Estimates from a network trained on simulations for known or invented materials (not first-principles results):

When Si-Hf-Zr-O-N glass (cation ratio Si:Hf:Zr = 50:42:8, N/(N+O) = 0.68) is calculated with ML-r2SCAN+rVV10 (remark: a learned potential made the glass), the formation energy E$_f$ is -1.97 eV atom⁻¹. When boron aluminum bismuth oxide glass (Al/(B+Al+Bi) = 0.33, Bi/(B+Al+Bi) = 0.25) is calculated with ML-r2SCAN+rVV10 (remark: a learned potential made the glass), the formation energy E$_f$ is -2.43 eV atom⁻¹.